Values estimated by a neural network for real and hypothetical materials.

When monoclinic calcium indium nitride (Ca3In2N4) (C2/c) is calculated with ML-r2SCAN shifted to the HSE06 gap, the theoretical maximum power conversion efficiency of a 0.5 μm thick solar cell from direct absorption is 21 %.

When rhombohedral Cs2Mg(SO3)2 (R-3m) is calculated with ML-r2SCAN shifted to the HSE06 gap, the theoretical maximum power conversion efficiency of a 0.5 μm thick solar cell from direct absorption is 0 %.

When K2PoTeO6 (Fm-3m) is calculated with ML-r2SCAN shifted to the HSE06 gap + SOC, the theoretical maximum power conversion efficiency of a 0.5 μm thick solar cell from direct absorption is 3 %.

We ran ML-r2SCAN shifted to the HSE06 gap on Mg5Cd2Ge4P10 (P-1) and found that its theoretical maximum power conversion efficiency of a 0.5 μm thick solar cell from direct absorption is 16 %.

We ran ML-r2SCAN shifted to the HSE06 gap on rhombohedral Rb2ErAgCl2F16 (R-3) and found that its theoretical maximum power conversion efficiency of a 0.5 μm thick solar cell from direct absorption is 1 %.

When trigonal Sr3Ga3Ge2NbO14 (P321) is calculated with ML-r2SCAN shifted to the HSE06 gap, the theoretical maximum power conversion efficiency of a 0.5 μm thick solar cell from direct absorption is 0 %.

When monoclinic Cu2(SO4)3 (C2/c) is calculated with ML-r2SCAN shifted to the HSE06 gap, the theoretical maximum power conversion efficiency of a 0.5 μm thick solar cell from direct absorption is 28 %.

We ran ML-r2SCAN shifted to the HSE06 gap on orthorhombic sodium zinc silver chloride (NaZnAgCl4) (Fddd) and found that its theoretical maximum power conversion efficiency of a 0.5 μm thick solar cell from direct absorption is 0 %.

We ran ML-r2SCAN shifted to the HSE06 gap on Li2GeMgO6 (R3) and found that its theoretical maximum power conversion efficiency of a 0.5 μm thick solar cell from direct absorption is 0 %.

We ran ML-r2SCAN+U shifted to the HSE06 gap on tetragonal rubidium cobalt fluoride (Rb3CoF5) (I4/mcm) and found that its theoretical maximum power conversion efficiency of a 0.5 μm thick solar cell from direct absorption is 0 %.

When orthorhombic Rb3ScF6 (rubidium hexafluoroscandate) (Cmc2_1) is calculated with ML-r2SCAN shifted to the HSE06 gap, the theoretical maximum power conversion efficiency of a 0.5 μm thick solar cell from direct absorption is 0 %.

We ran ML-r2SCAN shifted to the HSE06 gap on orthorhombic ordered Ba1.5Ca0.5Ge (Ibam) and found that its theoretical maximum power conversion efficiency of a 0.5 μm thick solar cell from direct absorption is 9 %.

When PuFe4Ag2W4O22 (Cmc21) is calculated with ML-r2SCAN shifted to the HSE06 gap, the theoretical maximum power conversion efficiency of a 0.5 μm thick solar cell from direct absorption is 24 %.

When orthorhombic thallium vanadium fluoride (Tl2VF6) (Immm) is calculated with ML-r2SCAN+U shifted to the HSE06 gap, the theoretical maximum power conversion efficiency of a 0.5 μm thick solar cell from direct absorption is 1 %.

We ran ML-r2SCAN+rVV10 shifted to the HSE06 gap on Sb3H19NK2O12P2 (P-1) and found that its theoretical maximum power conversion efficiency of a 0.5 μm thick solar cell from direct absorption is 0 %.

When NbO(PO4) (Cc) is calculated with ML-r2SCAN shifted to the HSE06 gap, the theoretical maximum power conversion efficiency of a 0.5 μm thick solar cell from direct absorption is 0 %.

When tetragonal ordered K0.5Rb1.5S (P-4m2) is calculated with ML-r2SCAN+rVV10 shifted to the HSE06 gap, the theoretical maximum power conversion efficiency of a 0.5 μm thick solar cell from direct absorption is 2 %.

We ran ML-r2SCAN+rVV10 shifted to the HSE06 gap on rhombohedral Ba2Lu3Ge2Br6F15 (R3) and found that its theoretical maximum power conversion efficiency of a 0.5 μm thick solar cell from direct absorption is 0 %.

When monoclinic iridium tantalum oxide (IrTaO4) (Cm) is calculated with ML-r2SCAN+U shifted to the HSE06 gap, the theoretical maximum power conversion efficiency of a 0.5 μm thick solar cell from direct absorption is 8 %.

When trigonal CdCuGeHCl8 (P3) is calculated with ML-r2SCAN+U+rVV10 shifted to the HSE06 gap, the theoretical maximum power conversion efficiency of a 0.5 μm thick solar cell from direct absorption is 9 %.

We ran ML-r2SCAN+rVV10 shifted to the HSE06 gap on rhombohedral cesium rubidium mercury antimonide (Cs2Rb2HgSb2) (R-3m) and found that its theoretical maximum power conversion efficiency of a 0.5 μm thick solar cell from direct absorption is 16 %.

We ran ML-r2SCAN shifted to the HSE06 gap on rhombohedral LiBi(CO3)2 (R-3) and found that its theoretical maximum power conversion efficiency of a 0.5 μm thick solar cell from direct absorption is 0 %.

When Cu4Zr3Se14 (C2/c) is calculated with ML-r2SCAN+rVV10 shifted to the HSE06 gap, the theoretical maximum power conversion efficiency of a 0.5 μm thick solar cell from direct absorption is 26 %.

We ran ML-r2SCAN shifted to the HSE06 gap on orthorhombic CoPSe (cobalt phosphoselenide) (Pca2_1) and found that its theoretical maximum power conversion efficiency of a 0.5 μm thick solar cell from direct absorption is 14 %.

We ran ML-r2SCAN shifted to the HSE06 gap on trigonal RhMnSbO6 (P-31c) and found that its theoretical maximum power conversion efficiency of a 0.5 μm thick solar cell from direct absorption is 26 %.

When hexagonal NaBaSeS (P6_3mc) is calculated with ML-r2SCAN shifted to the HSE06 gap, the theoretical maximum power conversion efficiency of a 0.5 μm thick solar cell from direct absorption is 8 %.

We ran ML-r2SCAN shifted to the HSE06 gap on orthorhombic magnesium tantalum nitride (Mg2TaN3) (Cmc2_1) and found that its theoretical maximum power conversion efficiency of a 0.5 μm thick solar cell from direct absorption is 0 %.

When rhombohedral MnNO3 (R-3c) is calculated with ML-r2SCAN shifted to the HSE06 gap, the theoretical maximum power conversion efficiency of a 0.5 μm thick solar cell from direct absorption is 7 %.

We ran ML-r2SCAN+rVV10 shifted to the HSE06 gap on cubic Hg3Se2Cl2 (I2_13) and found that its theoretical maximum power conversion efficiency of a 0.5 μm thick solar cell from direct absorption is 3 %.

We ran ML-r2SCAN+rVV10 shifted to the HSE06 gap on orthorhombic ordered Na2TlGe2Br3.5Cl3.5 (Imm2) and found that its theoretical maximum power conversion efficiency of a 0.5 μm thick solar cell from direct absorption is 19 %.

When Rb9GdTe6 (I4/m) is calculated with ML-r2SCAN+rVV10 shifted to the HSE06 gap, the theoretical maximum power conversion efficiency of a 0.5 μm thick solar cell from direct absorption is 6 %.

We ran ML-r2SCAN shifted to the HSE06 gap on trigonal Ca3Np6Tl9Cr4W4O45 (P-3m1) and found that its theoretical maximum power conversion efficiency of a 0.5 μm thick solar cell from direct absorption is 12 %.